{"compound": "Sr2Ca6Pt2Pb3O18", "space_group": "Pc", "method": "ML-r2SCAN, quasi-harmonic to first order", "α_V/3 at room temperature (r2SCAN) [ppm/K]": 9.4}
{"compound": "Se4 Te2 W3", "space_group": "C2/c", "method": "ML-r2SCAN+rVV10", "mean κ_lat at room temperature with no phonon–isotope scattering (r2SCAN phonon BTE) [W/(m K)]": 23.6}
{"compound": "RhF3 (rhodium trifluoride)", "space_group": "R-3c", "system": "O replacing F", "method": "ML-DD-RSH-CAM", "remark": "further charges may be stable", "(-/0) acceptor level above the valence band [eV]": 3.74}
{"compound": "CuZn(110)/MgGa2O4(001) stack", "method": "ML-r2SCAN+rVV10", "remark": "this method failed a lab check", "interface separation energy [J/m2]": 0.70}
{"compound": "(20-1) Ga1 Ni6 Y2 surface", "space_group": "C2/m", "method": "ML-r2SCAN", "surface energy γ [J/m2]": 1.79}
{"compound": "Pm-3m NdCd(100) on Ama2 Sr2GeSe4(010)", "method": "ML-r2SCAN+rVV10 with HSE06 band edges", "remark": "this method failed a lab check; 4f levels left out", "n-type Schottky barrier height [eV]": 0.30}
{"compound": "AgAlTe2 (silver aluminum telluride)", "space_group": "P63mc", "system": "Mg replacing Al", "method": "ML-r2SCAN+rVV10 with HSE06 band edges", "remark": "further charges may be stable", "(-/0) acceptor level above the valence band [eV]": 0.06}
{"compound": "crystalline Ag3Ti/HfO2 gate stack, with 2 O/nm² at the interface", "method": "ML-r2SCAN", "remark": "a learned potential made the glass; this method failed a lab check", "Φ_m,eff [eV]": 4.16}
{"compound": "Y2RhP", "space_group": "P21/m", "method": "ML-r2SCAN", "bulk modulus B_0 [GPa]": 98}
{"compound": "hexagonal Zn(0001)/rhombohedral BaB2O4(11-20)", "method": "ML-r2SCAN+rVV10", "remark": "this method failed a lab check", "work of separation per unit area [J/m2]": 0.57}
{"compound": "Ti (titanium)", "space_group": "P63/mmc", "system": "isolated Cu impurity", "method": "ML-r2SCAN", "heat of solution with respect to the pure elemental solute [eV]": 0.38}
{"compound": "amorphous Hf₁₇.₈Al₉.₄Si₃.₈Zr₃.₈O₆₅.₁", "method": "ML-r2SCAN+rVV10", "remark": "a learned potential made the glass", "Young's modulus of elasticity [GPa]": 140}
{"compound": "C6H10Ir2O2", "space_group": "P-1", "method": "ML-r2SCAN+rVV10", "hole effective mass m_p* [m_e]": 4.1}
{"compound": "Fm-3m Ac(100) on Pm-3m SrTiO3(100), fit 2", "method": "ML-r2SCAN+rVV10 with HSE06 band edges", "remark": "this method failed a lab check", "n-type Schottky barrier height [eV]": 0.09}
{"compound": "S solute in Al at 450 K", "method": "ML-r2SCAN", "grain-boundary segregation free energy ΔG_seg [eV]": -1.09}
{"compound": "F-43m YPtSb(110) on I41/a AgTcO4(001)", "method": "ML-r2SCAN+rVV10 with HSE06 band edges", "VBO (YPtSb relative to AgTcO4) [eV]": 2.58}
{"compound": "amorphous Hf48Al31B21 oxide", "method": "ML-r2SCAN with HSE06's shift", "remark": "a learned potential made the glass; this method failed a lab check", "predicted Tauc optical gap [eV]": 5.78}
{"compound": "Y3AlS", "space_group": "P4/mbm", "method": "ML-r2SCAN", "bulk modulus B_0 [GPa]": 69}
{"compound": "InAs/In0.875Al0.125As0.25P0.75 heterojunction, pseudomorphic on In0.1875Al0.8125Sb(001)", "method": "ML-HSE06 + spin-orbit coupling", "remark": "this method failed a lab check", "CBO (In0.875Al0.125As0.25P0.75 relative to InAs) [eV]": 0.49}
{"compound": "BaxCa1−xHfO3 (x = 0.5)/SrTiO3 heterojunction, pseudomorphic on KTa0.75Nb0.25O3(001)", "method": "an ML model of a dielectric-dependent hybrid + spin-orbit coupling", "remark": "this method failed a lab check", "CBO (SrTiO3 relative to Ba0.5Ca0.5HfO3) [eV]": -1.89}
{"compound": "film of ScIn3 on SiGe(110)", "method": "ML-r2SCAN with HSE06 band edges", "remark": "this method failed a lab check", "n-type Schottky barrier height [eV]": 0.58}
{"compound": "As2 Sr1 Zn2", "space_group": "Pnma", "system": "temperature: 300", "method": "ML-r2SCAN+rVV10", "mean κ_lat at room temperature with no phonon–isotope scattering (r2SCAN phonon BTE) [W/(m K)]": 2.08}
{"compound": "amorphous Hf0.45La0.3Al0.25O1.72", "method": "ML-r2SCAN+rVV10", "remark": "a learned potential made the glass", "Young's modulus of elasticity [GPa]": 116}
{"compound": "crystalline Zr3HfN4/Al2O3 gate stack", "method": "ML-r2SCAN", "remark": "a learned potential made the glass", "work of separation with slabs frozen at the interface geometry [J/m2]": 1.28}
{"compound": "Ba9 Bi3 N2", "space_group": "P-3m1", "method": "ML-r2SCAN", "room-temperature resistivity [μΩ·cm]": 126}
{"compound": "amorphous SiO2–HfO2 dielectric stack whose Mg–Sc–O interlayer contains 3.6×10¹⁴ cations per square centimetre (50% Mg and 50% Sc)", "method": "ML-r2SCAN", "remark": "a learned potential made the glass; this method failed a lab check; the HfO2 is largely crystalline", "ΔVt [V]": -0.256}
{"compound": "GaAs1−xSbx (x = 0.75)/GaP heterojunction, pseudomorphic on In0.0625Ga0.9375As(001)", "method": "ML-HSE06 + spin-orbit coupling", "remark": "this method failed a lab check", "VBO (GaAs0.25Sb0.75 relative to GaP) [eV]": 1.12}
{"compound": "Mg1 O5 Sn1 Sr2", "space_group": "Cmc21", "system": "neutral O-site vacancy, O-rich", "method": "ML-r2SCAN", "E_f [eV]": 4.19}
{"compound": "S5 Se1 Sr6", "space_group": "C2/m", "system": "Ga replacing Se", "method": "ML-r2SCAN+rVV10 with HSE06 band edges", "remark": "further charges may be stable", "(0/+) donor level above the valence band [eV]": 1.45}
{"compound": "Ag2 Cd1 Se4 Si1", "space_group": "Pmn21", "system": "Ag vacancy (V_Ag) diffusion, ion charge: 1, path: the easiest", "method": "ML-HSE06 on a learned potential's paths", "E_m [eV]": 0.48}
{"compound": "C4 Ca1 S7", "space_group": "Pmn21", "system": "S self-interstitial", "method": "ML-r2SCAN with HSE06 band edges", "remark": "further charges may be stable", "(0/+) donor level above the valence band [eV]": 0.69}
{"compound": "(100) Ca1 Ge4 In3 surface", "space_group": "I-4m2", "method": "ML-r2SCAN", "surface energy γ [J/m2]": 0.51}